crystal; space group; method; hole mass (along c) [m_e]
trigonal potassium hafnium oxide (K4Hf2O7); P-3m1; ML-r2SCAN+rVV10; 8.6
Ra2CrO5; I4mm; ML-r²SCAN; 6.8
monoclinic Ag3 Fr1 P2 S2; P2/m; ML-r2SCAN+rVV10; 0.89
Rb2Mg3S4; Pbca; ML-r²SCAN; 4.6
tetragonal barium strontium tantalum oxide (BaSrTa4O12); P4/mmm; ML-r²SCAN; 2.03
Na2MnZr2Se6; C2/m; ML-r²SCAN; 7.1
orthorhombic chromium tungsten oxide (Cr2W3O12); Pbcn; ML-r2SCAN+U; 18.1
tetragonal gold aluminum tin telluride (AuAlSnTe4); I-4; ML-r²SCAN; 0.58
orthorhombic Ca3 O6 Sb2; Pnnm; ML-r²SCAN; 1.05
rhombohedral barium lutetium aluminum oxide (Ba6LuAl5O15); R-3c; ML-r²SCAN; 7.8
rhombohedral C3H9Ru3Cl9As3Si3; R3c; ML-r2SCAN+rVV10; 7.7
trigonal As2 Pt1 S8 Zr1; P3; ML-r2SCAN+rVV10; 2.95
trigonal O8 P2 Sn1 Sr1; P-3; ML-r²SCAN; 2.67
tetragonal potassium bismuth bromide (K3BiBr6); P42/m; ML-r2SCAN+rVV10; 3.3
orthorhombic strontium barium copper fluoride (SrBaCuF6); Cmc21; ML-r²SCAN; 7.5
tetragonal zinc bismuth aluminum sulfide (ZnBiAlS4); I-4; ML-r²SCAN; 2.20
tetragonal As1 Br3 Sr2 Yb1; P4/mmm; ML-r2SCAN+rVV10; 16.9
tetragonal copper aluminum tin phosphide (CuAlSn2P4); I-42m; ML-r2SCAN+rVV10; 0.56
monoclinic Cd3 Cs7 Mn1 O17 P3; Cc; ML-r²SCAN; 14.4
triclinic As1 K12 La4 O32 P7; P1; ML-r2SCAN+rVV10; 14.7
monoclinic cesium gallium phosphide (CsGaP2); P21/c; ML-r²SCAN; 1.24
Sm4GaAsS9; P4mm; ML-r²SCAN; 4.9
orthorhombic Cl5 K2 O1 Rh1; Cmcm; ML-r2SCAN+rVV10; 7.9
monoclinic titanium ruthenium oxide (Ti2RuO5); Cc; ML-r2SCAN+U; 3.6
orthorhombic strontium actinium silver sulfide (SrAcAgS3); Pnma; ML-r²SCAN; 1.67
monoclinic lead gallium bromide (PbGa2Br8); C2/m; ML-r2SCAN+rVV10; 2.65
tetragonal yttrium sulfide (Y10S19); P42/n; ML-r2SCAN+rVV10; 2.92
hexagonal Cs3 Eu1 Ho1 O14 Rb3 Si4; P63/mmc; ML-r²SCAN; 10.1
rhombohedral Ge1 O12 Se3 Zn1; R3c; ML-r²SCAN; 7.9
Ba3MgO4; Amm2; ML-r²SCAN; 2.25
hexagonal cesium lithium antimonide (Cs5LiSb2); P63/mmc; ML-r2SCAN+rVV10; 2.67
tetragonal cesium germanide (CsGe); I41/acd; ML-r²SCAN; 1.23